Machine-learning estimates for possibly hypothetical materials.

## AlP0.125As0.875/In0.5Ga0.5As0.3125P0.6875, strained to In0.1875Al0.8125As (001)
ML-HSE06+SOC results
remark: this method failed a lab check
conduction band offset ΔEc (positive if lower in AlAs0.875P0.125): -0.11 eV

## InAs0.3125Sb0.6875/Hg0.5Cd0.5Se on GaSb(001)
ML-HSE06+SOC results
remark: this method failed a lab check
conduction band offset ΔEc (positive if lower in InAs0.3125Sb0.6875): -0.52 eV